A fitted model's guesses for real and hypothetical materials (not calculations).

With ML-r²SCAN+rVV10, we obtain for InI (010) on ZnP2 (001) (remark: this method failed a lab check) a work of separation W_sep of 0.49 J m-2.